Surrogate-model predictions

| crystal | space group | case | theory | migration barrier [eV] |
|---|---|---|---|---|
| SiC (silicon carbide) | P6_3mc | migration of the Cu_Si–V_Si pair, 4H, 2- charge state | surrogate r2SCAN | 3.32 |